Estimated by a model fitted to DFT

| Compound | Case | Theory | Result |
|---|---|---|---|
| HfSiO4 | Ar in interstitial configuration, q = -2, zircon-type | ML-estimated r2SCAN | migration energy 0.58 eV |
| Sc2O3 | Fe atom at an interstitial site [+2], bixbyite | estimated r2SCAN | energy barrier for diffusion (excluding formation) 1.25 eV |